Estimates for ideal, clean interfaces

| Formula | Functional | Remark | Separation work [J m⁻²] |
|---|---|---|---|
| Fm-3m Co2MnSi(110) on Aem2 Bi2TeO5(100) | ML-predicted r2SCAN+rVV10 | this method failed a lab check: work of separation | 1.16 |
| AgCu$_2$PS$_4$(010) [Pmn2$_1$] with a HgCdO$_2$(11-1) [C2/m] overlayer | ML-predicted r2SCAN+rVV10 | - | 0.67 |
| HfGe$_2$(010) [Cmcm] with a Co(0001) [P6$_3$/mmc] overlayer | ML-predicted r2SCAN+rVV10 | - | 3.64 |
| P-3m1 Ti2O(0001) on Fm-3m NbN(100) | ML-predicted r2SCAN+rVV10 | - | 3.88 |